Crystal, Symmetry, System, Theory, Remark, Acceptor ionization energy (0/1-) [eV]
Sc2MoN4, "R3m, no. 160", nitrogen self-interstitial (N_i), ML-HSE, further charges may be stable, 1.2
InGaN2, "Pmc21, no. 26", nickel atom occupying a gallium lattice site (Ni_Ga), ML-HSE, further charges may be stable, 1.1
MgSiP2, "Pna21, no. 33", oxygen atom occupying a phosphorus lattice site (O_P), ML-r²SCAN with HSE06 band edges, further charges may be stable, 1.5
CoIn24Si23O72, "P312, no. 149", scandium atom occupying an indium lattice site (Sc_In), ML-r²SCAN with HSE06 band edges, further charges may be stable, 3.5
BaGe(PO4)2, C2/m, Al on Ge's site, ML-HSE, further charges may be stable, 0.7
SnS2, "P-3m1, no. 164", gallium atom occupying a tin lattice site (Ga_Sn), ML-r²SCAN+rVV10 with HSE06 band edges, further charges may be stable, 0.7
SnSe2, Fdd2, Sb on Sn's site, ML-r²SCAN+rVV10 with HSE06 band edges, further charges may be stable, 1.4
CaYAgTe3, P21/m, Ag vacancy, ML-HSE, further charges may be stable, 0.0
AlICl6, P21, Si on Cl's site, ML-HSE, further charges may be stable, 2.1
orthorhombic Ru2Si3, -, indium atom occupying a silicon lattice site (In_Si), ML-r²SCAN with HSE06 band edges, further charges may be stable, 0.0
Zn4P6N12S, "I-43m, no. 217", vanadium atom occupying a zinc lattice site, ML-HSE, further charges may be stable, 5.1
Mg2ZnS3, "Cc, no. 9", missing sulfur atom (v_S), ML-DD-RSH-CAM, further charges may be stable, 4.5
Rb3BeSn4P, "P3m1, no. 156", nickel atom occupying a tin lattice site (Ni_Sn), ML-r²SCAN+rVV10 with HSE06 band edges, further charges may be stable, 0.4
CdSiP2, "I-42d, no. 122", lithium atom occupying a cadmium lattice site (Li_Cd), ML-HSE, further charges may be stable, 0.0
AgBS2, Pna21, Ag vacancy, ML-r²SCAN with HSE06 band edges, further charges may be stable, 0.2
SrAl2O4, "P21/m, no. 11", aluminum self-interstitial (Al_i), ML-r²SCAN with HSE06 band edges, further charges may be stable, 5.8
BaZnAsF, "P4/nmm, no. 129", potassium atom occupying a barium lattice site (K_Ba), ML-DD-RSH-CAM, further charges may be stable, 0.0
Li5AlO4, Pbca, N on O's site, ML-r²SCAN with HSE06 band edges, further charges may be stable, 3.4
Sc4C3, "I-43d, no. 220", aluminum atom occupying a carbon lattice site (Al_C), ML-r²SCAN with HSE06 band edges, further charges may be stable, 0.2
Sr2NbN3, "C2/c, no. 15", niobium self-interstitial (Nb_i), ML-HSE, further charges may be stable, 2.7
ScGaO3, "R3m, no. 160", nitrogen atom occupying an oxygen lattice site (N_O), ML-HSE, further charges may be stable, 2.2
CdZnS2, "Pmc21, no. 26", zinc-on-sulfur antisite (Zn_S), ML-r²SCAN with HSE06 band edges, further charges may be stable, 2.6
CuGaTe2, I-42d, Ga on Te's site, ML-HSE, further charges may be stable, 0.6
Ca5Sn2N6, C2/c, interstitial N, ML-r²SCAN with HSE06 band edges, further charges may be stable, 1.7
C9H12N4S, P-1, N on S's site, ML-HSE, further charges may be stable, 2.0
TaI2Br2, Immm, Se on Br's site, ML-HSE, further charges may be stable, 1.1
BiAl3(LuO3)4, "R32, no. 155", carbon atom occupying a bismuth lattice site (C_Bi), ML-DD-RSH-CAM, further charges may be stable, 3.5
Sr6HfO8, "Fm-3m, no. 225", strontium-on-hafnium antisite (Sr_Hf), ML-HSE, further charges may be stable, 1.0
Ca(SCN)2, C2/c, interstitial S, ML-DD-RSH-CAM, further charges may be stable, 3.9
MgCd3O4, "P-43m, no. 215", lithium atom occupying a cadmium lattice site (Li_Cd), ML-r²SCAN with HSE06 band edges, further charges may be stable, 0.7
Ti3N4, "I-43d, no. 220", nitrogen self-interstitial (N_i), ML-r²SCAN with HSE06 band edges, further charges may be stable, 0.5
Cu2InGaS4, "I-4, no. 82", arsenic atom occupying a sulfur lattice site (As_S), ML-DD-RSH-CAM, further charges may be stable, 1.5